Machine-learning estimates, not calculations

Within estimated HSE, a Sb atom occupying a Si lattice site next to a Sc atom occupying a C lattice site in zinc-blende CSi (remark: shallow levels aren't counted) is found to have a transition level ε(3+/2+) measured from the VBM of 0.01 eV.
A N atom occupying an O lattice site next to the Li interstitial in ferroelectric orthorhombic HfO2 was studied in estimated HSE (remark: shallow levels aren't counted), where its transition level ε(0/2−) measured from the VBM equals 5.69 eV.
A Nb atom occupying a Ga lattice site next to a S atom occupying a N lattice site in GaN was studied in surrogate HSE (remark: shallow levels aren't counted), where its transition level ε(3+/2+) measured from the VBM equals 1.35 eV.
A S atom occupying an O lattice site next to a Zn-on-Ga antisite in GaInO4Zn (space group P2/m, #10) (an ordered alloy) was studied in ML-predicted HSE (remark: shallow levels aren't counted), where its transition level ε(+/−) measured from the VBM equals 1.61 eV.
Within ML-HSE, Ta on Ga's site next to interstitial C in zinc-blende GaAs (space group F-43m) (remark: shallow levels aren't counted) is found to have a transition level ε(+/0) measured from the VBM of 0.8 eV.
An Al atom occupying a Mo lattice site next to the F interstitial in molybdenite (MoS2) (space group P6_3/mmc, #194) was studied in ML-HSE (remark: shallow levels aren't counted), where its transition level ε(2−/3−) measured from the VBM equals 1.07 eV.
A Zr atom occupying a Ca lattice site next to the Be interstitial in fluorite CaF2 was studied in ML-HSE (remark: shallow levels aren't counted), where its transition level ε(+/0) measured from the VBM equals 7.91 eV.
Within ML-HSE, a Ga atom occupying a N lattice site next to a vacancy on the Al sublattice in AlN (remark: shallow levels aren't counted) is found to have a transition level ε(2−/3−) measured from the VBM of 4.49 eV.
A Ge atom occupying a Hf lattice site next to a La atom occupying a Hf lattice site in ordered Hf0.5Zr0.5O2 (space group Pc, #7) (an ordered alloy) was studied in estimated HSE (remark: shallow levels aren't counted), where its transition level ε(0/−) measured from the VBM equals 1 eV.
A Sn atom occupying a Si lattice site next to a Sn atom occupying a Si lattice site in β-N4Si3 was studied in ML-HSE (remark: shallow levels aren't counted), where its transition level ε(2−/4−) measured from the VBM equals 4.98 eV.
Within ML-predicted HSE, a Ba atom occupying a Ti lattice site next to the Co interstitial in antiferrodistortive O3SrTi (remark: shallow levels aren't counted) is found to have a transition level ε(0/−) measured from the VBM of 2.22 eV.
Within surrogate HSE, a S atom occupying an O lattice site next to a Ta atom occupying a Ga lattice site in β-Ga2O3 (remark: shallow levels aren't counted) is found to have a transition level ε(2+/+) measured from the VBM of 3.19 eV.
Within ML-estimated HSE, a Fe atom occupying a Si lattice site next to a Hf atom occupying a Si lattice site in alpha-quartz O2Si (remark: shallow levels aren't counted) is found to have a transition level ε(0/−) measured from the VBM of 2.52 eV.
Within estimated HSE, a La atom occupying a Zr lattice site next to a Sc atom occupying a Zr lattice site in zircon-type O4SiZr (remark: shallow levels aren't counted) is found to have a transition level ε(+/0) measured from the VBM of 0.21 eV.
Within ML-estimated HSE, a Be atom occupying a Ga lattice site next to a vacancy on the Ga sublattice in GaP (remark: shallow levels aren't counted) is found to have a transition level ε(2−/3−) measured from the VBM of 1.08 eV.
Within estimated HSE, a C atom occupying an Al lattice site next to a Sr atom occupying an Al lattice site in α-Al2O3 (space group R-3c, #167) (remark: shallow levels aren't counted) is found to have a transition level ε(3+/2+) measured from the VBM of 0.09 eV.
Within surrogate HSE, N on O's site next to S on O's site in bixbyite In2O3 (space group Ia-3) (remark: shallow levels aren't counted) is found to have a transition level ε(+/−) measured from the VBM of 2.43 eV.
Within ML-estimated HSE, substitutional Pt next to the vanadium interstitial in Si (remark: shallow levels aren't counted) is found to have a transition level ε(+/0) measured from the VBM of 0.62 eV.
Li on Ge's site next to interstitial N in alpha-quartz GeO2 (space group P3121) was studied in surrogate HSE (remark: shallow levels aren't counted), where its transition level ε(2−/3−) measured from the VBM equals 5.45 eV.
Within estimated HSE, substitutional Co next to the N interstitial in Ge (remark: shallow levels aren't counted) is found to have a transition level ε(0/−) measured from the VBM of 0.65 eV.
A Nb atom occupying a Mg lattice site next to the Li interstitial in MgO was studied in estimated HSE (remark: shallow levels aren't counted), where its transition level ε(2+/+) measured from the VBM equals 4.88 eV.
Within ML-predicted HSE, Zn on Sc's site next to interstitial Sc in cubic Sc2O3 (space group Ia-3) (remark: shallow levels aren't counted) is found to have a transition level ε(0/−) measured from the VBM of 5.57 eV.
Ni on Zr's site next to Ti on Zr's site in monoclinic ZrO2 (space group P21/c) was studied in ML-HSE (remark: shallow levels aren't counted), where its transition level ε(2+/+) measured from the VBM equals 0.36 eV.
Within surrogate HSE, the Cl interstitial next to the Fe interstitial in sinoite (N2OSi2) (remark: shallow levels aren't counted) is found to have a transition level ε(2+/+) measured from the VBM of 0.88 eV.
Within ML-HSE, a Ga atom occupying a Ti lattice site next to the Na interstitial in rutile (O2Ti) (remark: shallow levels aren't counted) is found to have a transition level ε(+/0) measured from the VBM of 0.3 eV.
Within estimated HSE, the H interstitial next to the Mn interstitial in TeZn (remark: shallow levels aren't counted) is found to have a transition level ε(2+/+) measured from the VBM of 0.66 eV.
Within ML-HSE, the F interstitial next to the H interstitial in cubic diamond (C) (remark: shallow levels aren't counted) is found to have a transition level ε(−/2−) measured from the VBM of 5.04 eV.